Surrogate-model predictions

According to estimated r2SCAN+rVV10, a SiC (100) [F-43m]/tetragonal BiOI (001) junction has a W_sep of 0.49 J m⁻².

At the estimated r2SCAN+rVV10 level, a tetragonal TiAl3 (001)/hexagonal NbN (10-11) junction shows a W_sep of 3.99 J m⁻².

According to estimated r2SCAN+rVV10, a tetragonal Mo2B (211)/orthorhombic Pb2OClF (010) junction (remark: this method failed a lab check: work of separation) has a W_sep of 1.01 J m⁻².

At the estimated r2SCAN+rVV10 level, a tetragonal V3B2 (100)/rhombohedral ZnPdF6 (01-12) junction (remark: this method failed a lab check: work of separation) shows a W_sep of 5.21 J m⁻².

At the estimated r2SCAN+rVV10 level, a cubic ZrRu (110)/tetragonal CoPt (101) junction shows a W_sep of 4.55 J m⁻².

According to estimated r2SCAN+rVV10, a cubic PdCu3 (111)/orthorhombic TaNi3 (010) junction has a W_sep of 3.94 J m⁻².

According to estimated r2SCAN+rVV10, Pnma Co2Si(101) on P-6m2 MoP(10-10) has a W_sep of 3.99 J m⁻².

At the estimated r2SCAN+rVV10 level, a hexagonal MgB2 (10-11)/orthorhombic PtGe2 (110) junction shows a W_sep of 2.31 J m⁻².

According to estimated r2SCAN+rVV10, P63/mcm Zr5Si3(10-10) on Pm-3m TiIr3(100) has a W_sep of 5.86 J m⁻².

At the estimated r2SCAN+rVV10 level, I4/mmm WSi2(110) on P63/mmc Ti2GaN(0001) shows a W_sep of 5.17 J m⁻².

According to estimated r2SCAN+rVV10, a tetragonal BaNb4O6 (100)/cubic KZnF3 (100) junction (remark: this method failed a lab check: work of separation) has a W_sep of 2.13 J m⁻².

At the estimated r2SCAN+rVV10 level, a rhombohedral NiS (11-20)/trigonal MgCl2 (0001) junction (remark: this method failed a lab check: work of separation) shows a W_sep of 0.21 J m⁻².

At the estimated r2SCAN+rVV10 level, a cubic Co2MnSi (110)/cubic Ca3BiN (110) junction (remark: this method failed a lab check: work of separation) shows a W_sep of 1.24 J m⁻².

At the estimated r2SCAN+rVV10 level, a rhombohedral Ni3Se2 (10-11)/W (100) [Im-3m] junction shows a W_sep of 3.37 J m⁻².

At the estimated r2SCAN+rVV10 level, a cubic Ge (110)/rhombohedral KYS2 (0001) junction shows a W_sep of 0.25 J m⁻².

According to estimated r2SCAN+rVV10, a cubic Ta (110)/hexagonal Cr2AlC (10-10) junction has a W_sep of 3.53 J m⁻².

At the estimated r2SCAN+rVV10 level, P63/mmc Al5C3N(0001) on Cmc21 BaMgF4(010) shows a W_sep of 0.6 J m⁻².

At the estimated r2SCAN+rVV10 level, a cubic Na2Te (110)/cubic Y2Ti2O7 (110) junction shows a W_sep of 0.69 J m⁻².

At the estimated r2SCAN+rVV10 level, the RuAl (110)/Ti-terminated Ti5Si3 (10−11) (Mn5Si3 structure) interface (remark: this method has passed no lab check, and failed one on pairs that react) shows a W_sep of 4.11 J m⁻².

According to estimated r2SCAN+rVV10, the V (110)/V-terminated V3Si (001) (A15 structure) interface (remark: this method has passed no lab check, and failed one on pairs that react) has a W_sep of 5.03 J m⁻².

At the estimated r2SCAN+rVV10 level, a hexagonal LiPd (0001)/monoclinic HfSe3 (001) junction (remark: this method failed a lab check: work of separation) shows a W_sep of 2.05 J m⁻².

At the estimated r2SCAN+rVV10 level, a tetragonal CaMoO4 (112)/monoclinic InNbO4 (010) junction shows a W_sep of 0.95 J m⁻².

At the estimated r2SCAN+rVV10 level, Pnma LaGaO3(110) on R-3m Cs2O(0001) shows a W_sep of 0.61 J m⁻².

At the estimated r2SCAN+rVV10 level, the Sb (0001)/C (110) (diamond structure) interface (remark: this method failed its lab check) shows a W_sep of 1.81 J m⁻².

According to estimated r2SCAN+rVV10, a cubic LaSn3 (100)/hexagonal Ru (0001) junction has a W_sep of 3.12 J m⁻².

According to estimated r2SCAN+rVV10, an orthorhombic Cu3Sn (100)/cubic MgAl2O4 (100) junction (remark: this method failed a lab check: work of separation) has a W_sep of 1.14 J m⁻².

According to estimated r2SCAN+rVV10, an orthorhombic IrGe (011)/orthorhombic SrRuO3 (010) junction has a W_sep of 1.81 J m⁻².

According to estimated r2SCAN+rVV10, a cubic TiTc (111)/cubic LiBr (110) junction (remark: this method failed a lab check: work of separation) has a W_sep of 0.72 J m⁻².

According to estimated r2SCAN+rVV10, a cubic NiSi2 (110)/cubic FeCo (110) junction has a W_sep of 4.01 J m⁻².

According to estimated r2SCAN+rVV10, a tetragonal WSi2 (101)/trigonal CaMg2Sb2 (10-11) junction (remark: this method failed a lab check: work of separation) has a W_sep of 1.13 J m⁻².

At the estimated r2SCAN+rVV10 level, the Mg (0001)/VSi2 (0001) (C40 structure) interface (remark: this method has passed no lab check, and failed one on pairs that react) shows a W_sep of 1.95 J m⁻².

According to estimated r2SCAN+rVV10, a hexagonal MoP (10-11)/orthorhombic Cr3C2 (001) junction has a W_sep of 4.32 J m⁻².